Approximate values from a learned model for known or invented materials (not calculations)

compound  theory  remark  Ec − EF at the interface [eV]
Nowotny–Juza LiZnN(110) contacted by hexagonal Ho(10-11)  ML-r²SCAN+rVV10 with HSE06 band edges  this method failed a lab check; 4f levels left out  0.23
orthorhombic antiperovskite Ba3GeO(010) contacted by monoclinic TaAs2(20-1)  ML-r²SCAN+rVV10 with HSE06 band edges  this method failed a lab check  0.68